PuV5S (P4/mmm), (115) surface by ML-RPBE → adsorption energy of CH3 by RPBE -0.07 eV
BiAg<sub>6</sub>LaLi<sub>2</sub>Te<sub>5</sub> (01-13) (#164) by an ML model of the study of adsorption in HSE06+D4 (starting from r2SCAN+rVV10's structures) → adsorption energy of S by HSE06+D4 -0.60 eV
Sc2Mg5Zr (I4/mmm), (103) surface by ML-r2SCAN → adsorption energy of F by r2SCAN -2.92 eV
Ti4Ag4C3 (P4/mmm), (001) surface by an ML model of the study of adsorption in HSE06 (starting from r2SCAN's structures) → adsorption energy of S by HSE06 -0.46 eV
Al2Zn3Mo10 (Cmcm), (010) surface by ML-r2SCAN → adsorption energy of S by r2SCAN -2.01 eV
AgTa<sub>3</sub>Si (201) (#5) by an ML model of the study of adsorption in HSE06+D4 (starting from r2SCAN's structures) → adsorption energy of H by HSE06+D4 -1.27 eV
Ti<sub>4</sub>YN<sub>5</sub> (10-1) (#2) by an ML model of the study of adsorption in HSE06+D4 (starting from r2SCAN's structures) → adsorption energy of CO by HSE06+D4 -1.02 eV
Th<sub>3</sub>N<sub>2</sub> (01-12) (#167) by an ML model of the study of adsorption in HSE06 (starting from r2SCAN's structures) → adsorption energy of CO by HSE06 -2.71 eV
Zr<sub>5</sub>CTe<sub>3</sub> (001) (#62) by an ML model of the study of adsorption in HSE06 (starting from r2SCAN's structures) → adsorption energy of H by HSE06 -1.03 eV
ZrWB2 (Pmc21), (102) surface by ML-RPBE → adsorption energy of Cl by RPBE -1.99 eV
Sr3Te2Br2 (I213), (321) surface by ML-RPBE → adsorption energy of OH by RPBE 0.11 eV
Fe<sub>2</sub>Al<sub>2</sub>Sc<sub>11</sub> (010) (#44) by ML-r2SCAN → adsorption energy of H by r2SCAN -1.22 eV
MgGe<sub>2</sub>Au (110) (#225) by ML-RPBE → adsorption energy of N by RPBE 0.36 eV
Zn<sub>2</sub>Cr<sub>6</sub>SiHgGe<sub>2</sub> (110) (#47) by an ML model of the study of adsorption in HSE06+D4 (starting from r2SCAN+rVV10's structures) → adsorption energy of C by HSE06+D4 2.19 eV
Co<sub>6</sub>Mn<sub>6</sub>Ce (010) (#71) by ML-r2SCAN → adsorption energy of F by r2SCAN -1.96 eV
TeTiC2 (R-3m), (10-14) surface by ML-RPBE → adsorption energy of O by RPBE 0.40 eV
Ga<sub>2</sub>Se<sub>3</sub> (10-11) (#166) by ML-RPBE → adsorption energy of O by RPBE 1.59 eV
BeZnS<sub>2</sub> (210) (#33) by ML-RPBE → adsorption energy of H by RPBE 1.77 eV
Pt<sub>2</sub>GeBi<sub>3</sub> (10-3) (#4) by ML-r2SCAN → adsorption energy of H by r2SCAN -0.11 eV
Ni<sub>2</sub>Zr<sub>5</sub>Se<sub>4</sub> (20-1) (#12) by an ML model of the study of adsorption in HSE06 (starting from r2SCAN's structures) → adsorption energy of CO by HSE06 -1.64 eV
CsSiTe<sub>3</sub> (102) (#14) by an ML model of the study of adsorption in HSE06+D4 (starting from r2SCAN+rVV10's structures) → adsorption energy of H by HSE06+D4 0.70 eV
Au<sub>2</sub>Pd<sub>7</sub>La<sub>3</sub> (110) (#123) by ML-r2SCAN → adsorption energy of F by r2SCAN -2.02 eV
Zn<sub>3</sub>AuAl<sub>2</sub> (132) (#71) by ML-RPBE → adsorption energy of N by RPBE -0.40 eV
SbFePd<sub>4</sub> (101) (#47) by ML-RPBE → adsorption energy of S by RPBE -1.12 eV
Ga<sub>3</sub>Hf<sub>8</sub>YCaN<sub>7</sub> (001) (#10) by an ML model of the study of adsorption in HSE06 (starting from r2SCAN's structures) → adsorption energy of CO by HSE06 -0.86 eV
Ag<sub>5</sub>Mg<sub>4</sub> (301) (#139) by ML-RPBE → adsorption energy of OOH by RPBE 2.57 eV
InBeAgTe<sub>3</sub> (010) (#8) by ML-r2SCAN → adsorption energy of CO by r2SCAN -0.61 eV
PdLaSr (010) (#53) by ML-RPBE → adsorption energy of H by RPBE -0.58 eV
NbRe<sub>2</sub> (116) (#139) by ML-RPBE → adsorption energy of H by RPBE -0.69 eV
AlCoMg (010) (#74) by ML-RPBE → adsorption energy of OH by RPBE -1.26 eV
Zn<sub>2</sub>Pt<sub>9</sub>Ta (102) (#123) by ML-r2SCAN → adsorption energy of N by r2SCAN -0.37 eV
InPd<sub>2</sub>Gd<sub>2</sub> (201) (#127) by an ML model of the study of adsorption in HSE06+D4 (starting from r2SCAN's structures) → adsorption energy of CO by HSE06+D4 -1.37 eV